formula, method, electron barrier [eV]
Sb(0001) on LaPO4(001) (monazite structure), ML-r2SCAN+rVV10 with HSE06 band edges, 3.46
CuAu(101) on a NaCl(110) substrate, ML-r2SCAN+rVV10 with HSE06 band edges, 3.01
RuAl(110) on a BiOCl(001) substrate, ML-r2SCAN+rVV10 with HSE06 band edges, -0.11
CuAu(101) on a Sr-ended SrZrO3(101) substrate, ML-r2SCAN+rVV10 with HSE06 band edges, 2.33
Sn(100) on a PbF2(110) substrate, ML-r2SCAN+rVV10 with HSE06 band edges, 2.25
Pd(001) on a Ta2O5(110) substrate, ML-r2SCAN+rVV10 with HSE06 band edges, 2.34
Mo(110) on LiYF4(101) (scheelite structure), ML-r2SCAN+rVV10 with HSE06 band edges, 3.72
Re(0001) on NaF(001) (rock salt structure), ML-r2SCAN+rVV10 with HSE06 band edges, 4.17
W(110) on a β-gallia-structured Ga2O3(010) substrate, ML-r2SCAN+rVV10 with HSE06 band edges, 0.57
TiAl(101) on a baddeleyite-structured HfO2(−111) substrate, ML-r2SCAN+rVV10 with HSE06 band edges, 1.56
CuAu(101) on CdF2(111) (fluorite structure), ML-r2SCAN+rVV10 with HSE06 band edges, 0.71
Hf(0001) on a Zr-ended SrZrO3(010) substrate, ML-r2SCAN+rVV10 with HSE06 band edges, 1.05